Estimates, from a fitted model

Table. ML-estimated dielectric constant.
strontium hafnium titanium oxide SrHf0.93Ti0.07O3, 32.4
FeMoTeO6 (P2_12_12), 14.4
NaMgVO4, 8.0
Fe2.31Ge0.69O4, 13.4
YbBi2S4Br, 29.0
lithium vanadium lead oxide LiVPbO4, 22.8
Ba2CuBr2O2, 8.9
calcium niobium tantalum oxide Ca5Nb2Ta2O15, 34.0
Nb2TiHoGd3O13, 28.1
Hg3Br4O, 13.3
Cs2TeSO6, 7.9
lead titanium hafnium oxide PbTi0.9Hf0.1O3, 118
PbAlO4N, 12.5
Rb2H4Pt(N2O5)2, 4.90
cerium iron oxide CeFeO3, 28.3
barium tantalum oxide Ba2Ta2O7, 39.6
Na2Si8O17, 5.9
W2Na6Te4O21, 12.9
La2TiS3O2, 29.8
GdBeHPbO5, 16.7
DyCu3(SH)6Cl3 (P-3m1), 7.7
TiYPO6, 15.3
TaHg3Bi9O19, 47.3
zinc neodymium oxide Zn4Nd6O13, 21.4
KEr3Cl10, 7.1
Ba1.94Ca0.06YbNbCe0.018O6.036, 34.8
cesium niobium aluminum oxide CsNbAl2O6, 11.1
strontium calcium niobium oxide Sr3CaNb2O9, 32.8
Rb3HoH6, 9.1
SiPSe, 8.1
H3P (P6/mmm), 3.63
praseodymium zinc oxide Pr2ZnO4, 23.9